Crystal	Space group	Theory	Direction-averaged coefficient of linear thermal expansion (CLTE) at 300 K [ppm/°C]
PtBi3Te	P21/m	ML-DFT (r2SCAN)	14.3